According to ML-r2SCAN+rVV10, melt-quenched amorphous germanium strontium oxynitride (Sr/(Ge+Sr) = 0.18, N/(N+O) = 0.85) (remark: a learned potential made the glass) has a density ρ of 4.9 g/cc.

According to ML-r2SCAN+rVV10, melt-quenched amorphous P₀.₇₂Al₀.₁₈Y₀.₁O₂.₂₂ (remark: a learned potential made the glass) has a density ρ of 2.7 g/cc.

At the ML-r2SCAN+rVV10 level, melt-quenched amorphous Sn₀.₃₁Se₀.₆₉ (remark: a learned potential made the glass) shows a density ρ of 5.0 g/cc.

At the ML-r2SCAN+rVV10 level, melt-quenched amorphous Sn₀.₇₄Zn₀.₁₇Ga₀.₀₉O₁.₇₈₅ (remark: a learned potential made the glass) shows a density ρ of 6.4 g/cc.

At the ML-r2SCAN+rVV10 level, melt-quenched amorphous niobium bismuth zirconium silicon oxynitride (Bi/(Nb+Bi+Zr+Si) = 0.33, Zr/(Nb+Bi+Zr+Si) = 0.25, Si/(Nb+Bi+Zr+Si) = 0.06, N/(N+O) = 0.11) (remark: a learned potential made the glass) shows a density ρ of 6.1 g/cc.

According to ML-r2SCAN+rVV10, melt-quenched amorphous Si₀.₄₈Al₀.₃₁B₀.₂₁O₁.₇₄ (remark: a learned potential made the glass) has a density ρ of 2.3 g/cc.

According to ML-r2SCAN+rVV10, melt-quenched amorphous Zr₀.₆₂Al₀.₃Y₀.₀₈O₁.₈₁ (remark: a learned potential made the glass) has a density ρ of 4.9 g/cc.

At the ML-r2SCAN+rVV10 level, melt-quenched amorphous Ge₀.₀₄As₀.₀₈Sb₀.₂₇Te₀.₆₁ (remark: a learned potential made the glass) shows a density ρ of 5.8 g/cc.

At the ML-r2SCAN+rVV10 level, amorphous Zr55P37Y8 oxide (remark: a learned potential made the glass) shows a density ρ of 4.2 g/cc.

At the ML-r2SCAN+rVV10 level, amorphous Si89Hf11 oxynitride with 77% N (remark: a learned potential made the glass) shows a density ρ of 3.8 g/cc.

According to ML-r2SCAN+rVV10, amorphous Hf51Zr27Ti22 oxide (remark: a learned potential made the glass) has a density ρ of 7.3 g/cc.

According to ML-r2SCAN+rVV10, melt-quenched amorphous Hf₀.₇₇Mg₀.₂₃O₁.₇₇ (remark: a learned potential made the glass) has a density ρ of 8.5 g/cc.

At the ML-r2SCAN+rVV10 level, melt-quenched amorphous Si₀.₇₄B₀.₁₂Ti₀.₀₉Al₀.₀₅O₁.₉₁₅ (remark: a learned potential made the glass) shows a density ρ of 2.3 g/cc.

At the ML-r²SCAN level, amorphous Fe80B15Hf5 (remark: a learned potential made the glass) shows a density ρ of 8.1 g/cc.

According to ML-r2SCAN+rVV10, amorphous In71Ag16Sn13 oxide (remark: a learned potential made the glass) has a density ρ of 7.0 g/cc.

According to ML-r2SCAN+rVV10, melt-quenched amorphous aluminum zirconium lanthanum hafnium oxynitride (Zr/(Al+Zr+La+Hf) = 0.3, La/(Al+Zr+La+Hf) = 0.19, Hf/(Al+Zr+La+Hf) = 0.04, N/(N+O) = 0.39) (remark: a learned potential made the glass) has a density ρ of 5.0 g/cc.